Task: estimate the ML-r2SCAN+rVV10 result for LaMgI5 [Cmcm] (remark: without LO-TO splitting).
Answer: highest optical phonon frequency at Γ 233 cm^-1

Task: estimate the ML-r2SCAN+rVV10 with HSE06 band edges result for Ti(11-20)/monolayer h-BN (remark: this method failed a lab check).
Answer: barrier height ΦBn 1.56 eV

Q: What does ML-r2SCAN+rVV10 give for the (100) surface of tricobalt tetrasulfide [I-43d]?
A: The surface formation energy is 0.85 J m⁻².

Task: estimate the ML-DFT-r2SCAN result for Ba4IrSn [C2/c].
Answer: bulk modulus 20.1 GPa

Task: estimate the ML-DFT-r2SCAN result for InP(100) contacted by Zr5Pb3.
Answer: interfacial energy -0.74 J m⁻²

Task: estimate the ML-r2SCAN+rVV10 with HSE06 band edges result for rhombohedral Ba2NF(01-12) covered by SiO2(101) [P41212], fit 2.
Answer: valence band lineup (film measured from the substrate) -4.82 eV

Task: estimate the ML-DFT-HSE06 result for the (-111) surface of ZnSc2VO6 [P1] (from the bulk band edges).
Answer: ionisation energy 6.54 eV

Task: estimate the ML-r2SCAN+D4 result for the (100) surface of BrNbSe [C2/m].
Answer: surface formation energy 0.14 J m⁻²

Task: estimate the ML-DFT-r2SCAN result for La in Co at 700 K.
Answer: ΔG_seg at grain boundaries -1.97 eV

Q: What does ML-DFT-r2SCAN give for Se3TeZn4 [Pmn21]?
A: The formation energy from the elements is -0.77 eV per atom.

Q: What does an ML model of a dielectric-dependent hybrid + SOC give for the junction between β-Al1.25In0.5Ga0.25O3 and β-Al0.75Ga1.25O3, strained to β-Al1.5In0.25Ga0.25O3 (−201) (remark: this method failed a lab check)?
A: The conduction band lineup (second layer measured from the first layer) is 0.03 eV.

Q: What does ML-DFT-r2SCAN give for the Ga–Ta antisite pair in Ga2TaV3 [C2/m] (charge: 0)?
A: The total energy change on exchanging the positions of two nearby atoms is 0.90 eV.

Task: estimate the ML-r2SCAN+rVV10 result for C28H24N6 [P-1] (temperature: 300).
Answer: isotropic average of the lattice thermal conductivity tensor at 300 K without isotopic disorder (phonon Boltzmann equation, r2SCAN meta-GGA) 1.80 W m⁻¹ K⁻¹

Task: estimate the ML-DFT-HSE06 result for a S-for-F substitution (S_F) in potassium calcium fluoride [Pnma] (remark: further charges may be stable).
Answer: acceptor level (-/0) above Ev 4.99 eV

Task: estimate the ML-DFT-r2SCAN result for a largely disordered PtSc gate electrode on amorphous HfO2 (remark: a learned potential made the glass; this method failed a lab check).
Answer: effective gate work function φm,eff 3.58 eV

Task: estimate the ML-DFT-r2SCAN result for SrCaAl4O8 [Imm2].
Answer: effective mass of electrons 0.44 m0

Task: estimate the ML-DFT-r2SCAN result for Ca6Ti2Ag [Amm2].
Answer: estimated energy band gap 0.00 eV

Q: What does ML-r2SCAN+rVV10 give for Sn12H27C12N7Cl6O10 [C2]?
A: The effective mass of electrons is 2.34 m0.

Q: What does ML-r2SCAN+rVV10 with HSE06 band edges give for a Gd-for-Al substitution (Gd_Al) in Al2Cu2STe3 [C2] (remark: further charges may be stable; 4f levels left out)?
A: The donor level (0/+) above Ev is 0.01 eV.

Task: estimate the ML-RPBE result for the (100) surface of AlCoGa [F-43m].
Answer: ΔE_H (RPBE) -0.35 eV

Q: What does ML-DD-r2SCANH with spin-orbit coupling give for NaLa(CN2)2 [P21/m]?
A: The estimated energy band gap is 5.53 eV.

Q: What does ML-r2SCAN and r2SCAN+rVV10 give for GeHgRb2STe3 [Cm]?
A: The electronic contribution to the dielectric constant is 6.37.

Q: What does ML-r2SCAN+rVV10 with HSE06 band edges give for an Ag(111) coating on LaOBr(001) (matlockite type)?
A: The barrier height ΦBn is 1.36 eV.

Q: What does ML-r2SCAN+rVV10 give for a dilute substitutional B atom (B_C) in carbon [P63/mmc]?
A: The solution enthalpy referenced to the pure solute element is 1.04 eV.

Q: What does ML-DFT-PBEsol give for Hg2Ti [P-3m1]?
A: The G is 23.2 GPa.

Q: What does ML-r2SCAN+rVV10 with HSE06 band edges give for rhombohedral Y6WO12(10-11) covered by monoclinic PbTi3O7(100)?
A: The valence band lineup (film measured from the substrate) is 0.90 eV.

Task: estimate the ML-DFT-r2SCAN result for Sc2ZrP3 [Pnma].
Answer: G 79 GPa

Task: estimate the ML-r2SCAN, quasi-harmonic to first order result for Ga2Se2Te [I41md].
Answer: average linear CTE at 300 K (r2SCAN) 10.1 ppm/°C

Q: What does an ML model of a learned potential give for amorphous Si72Sr19Ta9 oxide?
A: The mass per unit volume is 3.18 g/cm³.

Q: What does ML-r2SCAN+U give for InO4PdZn [C2/c] (at T = 300 K)?
A: The isotope-pure lattice thermal conductivity (LTC) is 16.6 W m⁻¹ K⁻¹.

Task: estimate the ML-DFT-r2SCAN result for Al4GaInZn2 [C2/m].
Answer: estimated energy band gap 0.00 eV

Task: estimate the ML-r2SCAN+U result for K2Cr3Cl2F6 [P21/c] (at 300 K).
Answer: isotope-pure lattice thermal conductivity (LTC) 1.07 W m⁻¹ K⁻¹